crystal & symmetry & system & method & E$_{m}$ [eV] \\
\hline
Sb2O5 & P21/m & O migration by the vacancy mechanism, charge: -2, path: the easiest & ML-HSE06 on a learned potential's paths & 1.15 \\
NaBe$_{4}$SbO$_{7}$ & P6$_{3}$mc & Sb vacancy diffusion, ion charge: 2, path: the easiest & ML-r2SCAN on a learned potential's paths & 3.15 \\